Estimates, from a fitted model

Columns: ML-estimated electron affinity [eV]; ML-estimated heat of formation [eV/at.]; ML-estimated band gap E_g [electron volts]
La2Pd3F12 5.0 -2.84 2.95
ZrH6CNCl3 3.1 -0.86 3.76
RbTeCl3 (Pm-3m) 3.6 -1.30 2.29
Rb2NaAg3C6O6 2.5 -0.81 2.91
CsRb2P 0.71 -0.36 1.05
In0.29Ga0.71N 4.0 -0.51 2.35
Br7KTb2 2.5 -2.16 4.75
CaCdBr4 3.4 -1.69 4.88